Estimates, from a fitted model

# ML-estimated electron effective mass m_e* [m₀]; ML-estimated shear modulus [GPa]; ML-estimated bulk modulus B [GPa]; ML-estimated melting point [kelvin]
Pb0.97Sn0.03S: 0.091, 29, 53, 1319
Mg3NbBr11: 5.7, 8.0, 13.1, 636
FeMn2O5Y: 4.38, 57, 138, 1751
NaLi2P: 0.333, 28, 31.8, 1131
AgPS2: 0.98, 13, 30.7, 821
BaSe5Zn4: 0.208, 25, 50, 1469
HgRbSb (P63/mmc, no. 194): 0.0454, 14, 22.6, 782
CuS8Sb5: 0.50, 18, 34.3, 805
LiBr0.3Cl0.7: 0.446, 20, 32.0, 833
BaLa2Se4: 0.62, 27, 55, 1872
S3SmYb: 1.36, 36, 83, 1790
Be0.05Cd0.95SnAs2 (I-42d, no. 122): 0.0247, 26, 59, 946
GeZn2: 0.140, 36, 71, 789
BrH2O2Tm: 0.81, 30, 56, 993
Pb0.99Eu0.01Te: 0.055, 23, 41.0, 1204
Na7AsSe6: 0.63, 11, 22.3, 894
N5Sb3: 0.389, 44, 59, 947
CsSmSe2: 0.496, 22, 37.3, 1696
Co1.8Rh0.2O3: 3.81, 90, 210, 1536
AgBr9Li4Mn2: 1.71, 10, 24.0, 705
AgInMgS3: 0.244, 17, 55, 1269